Formula, Functional, n-type barrier height [eV]
Na(110) on Ta2O5(110) (B-type pentoxide structure), ML-r2SCAN+rVV10 with HSE06 band edges, 0.60
Sn(100) on KCl(110) (rock salt structure), ML-r2SCAN+rVV10 with HSE06 band edges, 2.94
W(110) in contact with MgWO4(−111), ML-r2SCAN+rVV10 with HSE06 band edges, 0.84
Ru(0001) in contact with rutile-type SiO2(100), ML-r2SCAN+rVV10 with HSE06 band edges, 2.78
La(001) in contact with SrF2(110), ML-r2SCAN+rVV10 with HSE06 band edges, 1.74
Re(0001) in contact with Ta2O5(100), ML-r2SCAN+rVV10 with HSE06 band edges, 1.13
Ni(001) in contact with corundum-type In2O3(11−20), ML-r2SCAN+rVV10 with HSE06 band edges, -0.47
RuAl(110) on LiCl(001) (rock salt structure), ML-r2SCAN+rVV10 with HSE06 band edges, 3.77